Approximate values from a learned model for possibly hypothetical materials (not simulated directly):

Calculations on TaAgPr (Pnma) with ML-r2SCAN yield a L* value of 79.4.
Calculations on GaPt6Ca12 (Im-3) with ML-r2SCAN yield a L* value of 78.7.